Approximate values from a learned model (not simulated directly).

Calculations on a missing Lu atom in triclinic Lu2Sc2Sn2W3O19 in P-1 (in the growth limit that most favours this defect) with ML-r2SCAN with HSE06 band edges (remark: further charges may be stable) yield an energy of defect formation with the Fermi level at the gap centre of 3.54 eV. Calculations on Ni7Ge4 in Imm2 with ML-r2SCAN yield a mean linear CTE at 300 K of 13.1 ppm/K. Calculations on amorphous SiO2/HfO2 with an oxide layer of 50% Cs and 50% Hg with ML-r2SCAN (remark: a learned potential made the glass; this method failed a lab check; the HfO2 is largely crystalline) yield a gate threshold voltage shift of -1.664 V. With ML-r2SCAN+rVV10, we obtain for non-crystalline In16.6Sn16.2W2.5O64.7 (remark: a learned potential made the glass) a formation energy relative to the pure elements of -1.81 eV atom⁻¹. Calculations on the cubic zinc gallate (110)/monoclinic Ta2Se3 (10-1) interface with ML-r2SCAN+rVV10 (remark: this method failed a lab check) yield a work of separation of 0.69 J/m². Calculations on NiRh4CuIn2 in P4/mmm with ML-r2SCAN yield a modulus of rigidity of 70 GPa. With ML-r2SCAN on a learned potential's paths, we obtain for Sr vacancy (v_Sr) diffusion in trigonal SrTiWO6 in P-31c (ion charge: 2, path: the easiest) a migration energy barrier of 2.20 eV. With ML-r2SCAN with hybrid band edges, we obtain for 3C-SiC with an amorphous Si0.8In0.2O1.9 overlayer (remark: a learned potential made the glass; this method failed a lab check) an electron injection barrier of 1.84 eV. Calculations on CrPb on amorphous HfSiO4 with ML-r2SCAN (remark: a learned potential made the glass; this method failed a lab check) yield a Φ_m,eff of 4.38 eV. Calculations on TiCu5In2 in P4/mmm with ML-r2SCAN yield a ΔE_f of -0.04 eV atom⁻¹. Calculations on a cubic YMg (100) contact on CaFe2O4-type strontium yttrium oxide (001) with ML-r2SCAN+rVV10 with HSE06 band edges (remark: this method failed a lab check) yield an electron injection barrier of 0.64 eV. Calculations on non-crystalline hafnium-antimony-sulfur (35 at.% Hf, 40 at.% Sb and 25 at.% S) with ML-r2SCAN+rVV10 (remark: a learned potential made the glass) yield a formation energy relative to the pure elements of -0.71 eV atom⁻¹. With ML-r2SCAN, we obtain for DyLu2ZnIn2Ni2 in P1 a ΔE_f of -0.51 eV atom⁻¹. Calculations on crystalline IrNi in contact with amorphous zirconia with ML-r2SCAN (remark: a learned potential made the glass) yield a work per unit area to separate the interface without relaxation of 1.62 J/m². Calculations on the (10-14) surface of NbNi3P3 in R3c with ML-r2SCAN+rVV10 yield a workfunction of 4.88 eV. Calculations on tetragonal Sr4As2O (001)/cubic indium phosphide (110) with ML-r2SCAN+rVV10 with HSE06 band edges yield a valence band offset of Sr4As2O with respect to InP of 0.33 eV.